Approximate values from a learned model.

Formula & Method & Remark & Result \\
\hline
Al$_{0.875}$Ga$_{0.125}$As$_{0.9375}$P$_{0.0625}$/Ge heterojunction grown on Si$_{0.03125}$Ge$_{0.96875}$(001) & ML-HSE06 + SOC & this method failed a lab check & valence band step from Ge to Al$_{0.875}$Ga$_{0.125}$As$_{0.9375}$P$_{0.0625}$ -1.15 eV \\
Al$_{0.75}$Ga$_{0.25}$As/Al$_{0.9375}$In$_{0.0625}$As heterojunction grown on In$_{0.5}$Ga$_{0.5}$As(001) & ML-HSE06 + SOC & this method failed a lab check & valence band step from In$_{0.0625}$Al$_{0.9375}$As to Ga$_{0.25}$Al$_{0.75}$As 0.12 eV \\
Ga$_{0.6875}$In$_{0.3125}$P/Al$_{0.875}$In$_{0.125}$P heterojunction grown on GaAs(001) & ML-HSE06 + SOC & this method failed a lab check & valence band step from In$_{0.125}$Al$_{0.875}$P to In$_{0.3125}$Ga$_{0.6875}$P 0.43 eV \\
Si0.21875Ge0.78125/Si0.9375Ge0.0625 on Ge(001) & ML-HSE06 + SOC & this method failed a lab check & valence band step from Si$_{0.9375}$Ge$_{0.0625}$ to Si$_{0.21875}$Ge$_{0.78125}$ 0.35 eV \\
Zn$_{0.9375}$Cd$_{0.0625}$S$_{0.1875}$Se$_{0.8125}$/Ga$_{0.6875}$Al$_{0.3125}$As heterojunction grown on GaAs(110) & ML-HSE06 + SOC & this method failed a lab check & valence band step from Al$_{0.3125}$Ga$_{0.6875}$As to Zn$_{0.9375}$Cd$_{0.0625}$S$_{0.1875}$Se$_{0.8125}$ -0.90 eV \\
GaP$_{0.25}$As$_{0.75}$/Ga$_{0.5}$Al$_{0.5}$As heterojunction grown on Si(110) & ML-HSE06 + SOC & this method failed a lab check & valence band step from Al$_{0.5}$Ga$_{0.5}$As to GaAs$_{0.75}$P$_{0.25}$ 0.15 eV \\
CdS/In0.0625Al0.9375As on AlSb(001) & ML-HSE06 + SOC & this method failed a lab check & valence band step from In$_{0.0625}$Al$_{0.9375}$As to CdS -1.07 eV \\
Al$_{0.8125}$In$_{0.1875}$N/ZnO heterojunction grown on GaN(0001) & ML-HSE06 + SOC & this method failed a lab check & valence band step from ZnO to In$_{0.1875}$Al$_{0.8125}$N -0.39 eV \\
Al0.1875Ga0.8125As0.0625Sb0.9375/InAs on GaSb(110) & ML-HSE06 + SOC & this method failed a lab check & valence band step from InAs to Al$_{0.1875}$Ga$_{0.8125}$As$_{0.0625}$Sb$_{0.9375}$ 0.51 eV \\
CdSe$_{0.6875}$S$_{0.3125}$/Ga$_{0.375}$Al$_{0.625}$Sb heterojunction grown on GaSb(110) & ML-HSE06 + SOC & this method failed a lab check & valence band step from Al$_{0.625}$Ga$_{0.375}$Sb to CdS$_{0.3125}$Se$_{0.6875}$ -1.45 eV \\
In$_{0.25}$Al$_{0.75}$As$_{0.875}$P$_{0.125}$/CdS heterojunction grown on Ge(110) & ML-HSE06 + SOC & this method failed a lab check & valence band step from CdS to In$_{0.25}$Al$_{0.75}$As$_{0.875}$P$_{0.125}$ 1.11 eV \\
In0.5Ga0.5As0.5P0.5/In0.3125Al0.1875Ga0.5P on GaP0.25Sb0.75(110) & ML-HSE06 + SOC & this method failed a lab check & valence band step from In$_{0.3125}$Al$_{0.1875}$Ga$_{0.5}$P to In$_{0.5}$Ga$_{0.5}$As$_{0.5}$P$_{0.5}$ 0.16 eV \\
Al$_{0.75}$In$_{0.25}$N/Ga$_{0.1875}$Al$_{0.8125}$N heterojunction grown on ZnO(0001) & ML-HSE06 + SOC & this method failed a lab check & valence band step from Al$_{0.8125}$Ga$_{0.1875}$N to In$_{0.25}$Al$_{0.75}$N 0.12 eV \\
Al$_{0.9375}$In$_{0.0625}$P/AlAs heterojunction grown on GaAs(001) & ML-HSE06 + SOC & this method failed a lab check & valence band step from AlAs to In$_{0.0625}$Al$_{0.9375}$P -0.32 eV \\
Ge0.875Sn0.125/Si0.03125Ge0.96875 on GaAs(001) & ML-HSE06 + SOC & this method failed a lab check & valence band step from Si$_{0.03125}$Ge$_{0.96875}$ to Ge$_{0.875}$Sn$_{0.125}$ 0.28 eV \\
Ga$_{0.4375}$In$_{0.5625}$As/In$_{0.1875}$Ga$_{0.8125}$As$_{0.375}$Sb$_{0.625}$ heterojunction grown on InP(001) & ML-HSE06 + SOC & this method failed a lab check & valence band step from In$_{0.1875}$Ga$_{0.8125}$As$_{0.375}$Sb$_{0.625}$ to In$_{0.5625}$Ga$_{0.4375}$As -0.58 eV \\